Estimated by a model fitted to DFT

Calculations on a Fm-3m CoSi2 (110)/Fm-3m PrH2 (110) junction with surrogate r2SCAN+rVV10 yield a work of separation of 2.75 J/m².
With surrogate r2SCAN+rVV10, we obtain for Pm-3m NdHg(100) on Fm-3m BaSe(100) (remark: this method failed a lab check: work of separation) a work of separation of 0.85 J/m².
With surrogate r2SCAN+rVV10, we obtain for a P4_2/mnm SnO2 (101)/Pnma LaBO3 (011) junction a work of separation of 1.12 J/m².
Calculations on I41md NbAs(001) on Fm-3m Th(111) with surrogate r2SCAN+rVV10 yield a work of separation of 3.48 J/m².
Calculations on P63/mmc AuSn(0001) on Fm-3m SrO(100) with surrogate r2SCAN+rVV10 (remark: this method failed a lab check: work of separation) yield a work of separation of 0.92 J/m².
With surrogate r2SCAN+rVV10, we obtain for a P4_2/mnm ZnF2 (110)/P3_121 GeO2 (10-10) junction a work of separation of 1.59 J/m².
With surrogate r2SCAN+rVV10, we obtain for a P2_1/m TaSe3 (001)/Pm-3m BaSnO3 (110) junction (remark: this method failed a lab check: work of separation) a work of separation of 0.93 J/m².
Calculations on an I4_1/amd ZrSiO4 (100)/P-3m1 Nd2O2S (0001) junction with surrogate r2SCAN+rVV10 yield a work of separation of 1.37 J/m².
Calculations on P6/mmm LaZn5(10-10) on P4/mbm Ta3B2(111) with surrogate r2SCAN+rVV10 yield a work of separation of 3.87 J/m².
Calculations on an I4/m Ta4N5 (100)/C2/m Nb2Se (001) junction with surrogate r2SCAN+rVV10 yield a work of separation of 1.73 J/m².
Calculations on Pm-3m ScPd3(100) on P21/c SrNb2O6(011) with surrogate r2SCAN+rVV10 (remark: this method failed a lab check: work of separation) yield a work of separation of 1.02 J/m².
Calculations on a Pm-3m ErMg (110)/Fd-3m Ca2Nb2O7 (110) junction with surrogate r2SCAN+rVV10 (remark: this method failed a lab check: work of separation) yield a work of separation of 2.09 J/m².
With surrogate r2SCAN+rVV10, we obtain for Pm-3m Pd3Sn(111) on P42/mnm MoO2(101) a work of separation of 1.9 J/m².
With surrogate r2SCAN+rVV10, we obtain for a Fm-3m Ir (100)/C2/c SrGa4O7 (100) junction (remark: this method failed a lab check: work of separation) a work of separation of 2.39 J/m².
With surrogate r2SCAN+rVV10, we obtain for P213 CoSi(111) on Pm-3n Nb3Sn(110) a work of separation of 4.49 J/m².
With surrogate r2SCAN+rVV10, we obtain for CuPd (110)/Sn-terminated Zr2SnC (0001) (remark: this method has passed no lab check, and failed one on pairs that react) a work of separation of 3.16 J/m².
With surrogate r2SCAN+rVV10, we obtain for a Fm-3m Pt (111)/P4/mmm BaNb4O6 (001) junction a work of separation of 2.16 J/m².
With surrogate r2SCAN+rVV10, we obtain for a P6/mmm TaB2 (10-11)/Fm-3m HfO2 (111) junction (remark: this method failed a lab check: work of separation) a work of separation of 0.99 J/m².
Calculations on a Pnma IrSi (101)/Ia-3 Gd2O3 (110) junction with surrogate r2SCAN+rVV10 (remark: this method failed a lab check: work of separation) yield a work of separation of 1.54 J/m².
Calculations on P63/mmc MoS2(0001) on P42/mnm SnO2(110) with surrogate r2SCAN+rVV10 yield a work of separation of 0.36 J/m².
Calculations on Li(110) on VSi2(0001) (C40 structure) with surrogate r2SCAN+rVV10 (remark: this method has passed no lab check, and failed one on pairs that react) yield a work of separation of 1.8 J/m².
Calculations on an I4/m Nb5Te4 (110)/Fd-3m LuRh2 (100) junction with surrogate r2SCAN+rVV10 yield a work of separation of 1.89 J/m².
Calculations on a Fm-3m LaSe (100)/R-3m B6P (0001) junction with surrogate r2SCAN+rVV10 (remark: this method failed a lab check: work of separation) yield a work of separation of 2 J/m².
With surrogate r2SCAN+rVV10, we obtain for P6222 TaGe2(0001) on R-3c NaNO3(0001) (remark: this method failed a lab check: work of separation) a work of separation of 1.83 J/m².
Calculations on a Pm-3m YAg (111)/Pm-3m ErMg (111) junction with surrogate r2SCAN+rVV10 yield a work of separation of 2.62 J/m².
Calculations on a Fm-3m Li3Sb (111)/R-3m Sr3P2O8 (0001) junction with surrogate r2SCAN+rVV10 yield a work of separation of 0.94 J/m².
With surrogate r2SCAN+rVV10, we obtain for Ag (111)/Sr-terminated SrMoO3 (001) (remark: this method has passed no lab check, and failed one on pairs that react) a work of separation of 1.06 J/m².
With surrogate r2SCAN+rVV10, we obtain for a P6_3/mmc C (0001)/Pnma Sr2Ge (001) junction (remark: this method failed a lab check: work of separation) a work of separation of 0.63 J/m².
With surrogate r2SCAN+rVV10, we obtain for a P6_3/m Nb3Se4 (10-10)/P2_13 RhSi (100) junction a work of separation of 1.63 J/m².
Calculations on an I4/mcm Zr2Si (101)/Cmcm ZrGe2 (010) junction with surrogate r2SCAN+rVV10 yield a work of separation of 3.26 J/m².
Calculations on a Fd-3m Ag2MoO4 (110)/Fm-3m Rb2O (110) junction with surrogate r2SCAN+rVV10 yield a work of separation of 1.28 J/m².
With surrogate r2SCAN+rVV10, we obtain for a Pnma MoGe2 (100)/I4/m Nb21S8 (100) junction a work of separation of 3.12 J/m².